Estimates from a network trained on simulations (not first-principles results):

Task: estimate the ML-DFT (r2SCAN) result for CsTlSn2S3 [C2].
Answer: r2SCAN-calculated ε_inf 6.51

Task: estimate the ML-r²SCANh result for Mg3ScCrBi2O12 [C2/m].
Answer: clamped-ion dielectric permittivity ε(∞) 4.68

Task: estimate the ML-hybrid DFT (HSE06) result for RbBi2Br7 [P-1].
Answer: clamped-ion dielectric permittivity ε(∞) 4.16

Q: What does ML-DFT (r2SCAN) give for As2K2MoO9 [P-1, No. 2]?
A: The clamped-ion dielectric permittivity ε(∞) is 2.99.

Q: What does ML-hybrid DFT (HSE06) give for molybdic anhydride [P212121, No. 19]?
A: The clamped-ion dielectric permittivity ε(∞) is 4.87.

Task: estimate the ML-hybrid DFT (HSE06) result for BaFeTaO5 [C2/c].
Answer: clamped-ion dielectric permittivity ε(∞) 4.18

Q: What does ML-r²SCANh give for Sc15Tl3GaO25 (scandium thallium gallium oxide) [Pmmn, No. 59]?
A: The clamped-ion dielectric permittivity ε(∞) is 4.26.

Q: What does ML-r²SCAN and r²SCAN+rVV10 give for Sr2MgAs2 (strontium magnesium arsenide) [Cmc21, No. 36]?
A: The clamped-ion dielectric permittivity ε(∞) is 7.41.